Machine-learning estimates, not calculations

Formula & Symmetry & Case & Method & Result \\
\hline
4H-carborundum & - & Sc replacing Si neighboring Cl replacing C & estimated HSE06 hybrid DFT & pair binding energy (Fermi level at the conduction band minimum, positive means attraction) 0.78 eV \\
zinc-blende InP & F-43m & Zn on In's site next to interstitial Ni & surrogate HSE06 hybrid DFT & pair binding energy (Zn$_\text{In}$[−1] + Ni$_\text{i}$[+2] ⇌ (Zn$_\text{In}$-Ni$_\text{i}$)[+1], positive means attraction) 0.93 eV \\
rock salt magnesium monoxide & - & Na at an interstitial site neighboring Y replacing Mg & ML-predicted HSE06 hybrid DFT & pair binding energy (Y$_\text{Mg}$[+1] + Na$_\text{i}$[+1] ⇌ (Y$_\text{Mg}$-Na$_\text{i}$)[+2], positive means attraction) -0.47 eV \\
carbon & Fd$\bar{3}$m & Li at an interstitial site neighboring Ca at a substitutional site & surrogate HSE06 hybrid DFT & pair binding energy (Ca$_\text{C}$[−2] + Li$_\text{i}$[+1] ⇌ (Ca$_\text{C}$-Li$_\text{i}$)[−1], positive means attraction) 4.39 eV \\